Estimates from a network trained on simulations for possibly hypothetical materials.

Crystal  Space group  Method  ρ × λ (worst axis) [×10⁻¹⁶ Ω m²]
Al2Ga8In  C2/m  ML-DFT-r2SCAN  14.7
HfNi2Si  P63/mmc  ML-DFT-r2SCAN  27.3